Predictions of a model fitted to DFT for possibly hypothetical materials

When ClH15O7P13 (space group P1, triclinic) is calculated with ML-r2SCAN+rVV10, the mh* is 6 m_0.